To the reader: each result here is what a machine-learned model estimates the named functional would give, not a calculation or measurement. Some random noise has been added.

Entry for the Ti interstitial next to Ga substituting for Ti in TiO2 (I41/amd) (remark: all defects neutral): surrogate HSE06 pair binding energy = 3.8 eV.
The surrogate r2SCAN number for the segregation energy (minimum dopant energy over interface sites minus its energy within the semiconductor) of Al at a site normally held by Ge located at the Ge(110)/ScSi boundary (remark: an idealized interface) is -0.4 eV.
For an extra Hf atom on the monolayer in the first coordination shell of an adsorbed vanadium atom in monolayer MoS2, the binding energy (energy released when two neutral defects form a neutral pair) at the surrogate HSE06 level of theory is 0.6 eV.
The short answer is that the surrogate HSE06 pair stabilization energy (energy saved by combining two neutral defects into a neutral complex) for the nearest-neighbour configuration of the Na_i defect and substitutional Na on the Ge site in SiGe, ordered as zinc blende (the real alloy is random) is 2.0 eV.
Turning to a pair of adjacent defects in SiGe, ordered as zinc blende (the real alloy is random) comprising Zn on the Si sublattice and one C atom in place of a host Si atom, the surrogate HSE06 defect-pair binding energy (all species neutral, positive for attraction) amounts to 0.67 eV.
For Pd(111)/ZnO(11-20) (wurtzite structure) with O at 12.6 atoms per nm² between film and substrate (remark: this method failed a lab check: a work of adhesion's change between two substrates), we find the surrogate r2SCAN+rVV10 interfacial work of separation to be 1.1 J/m².
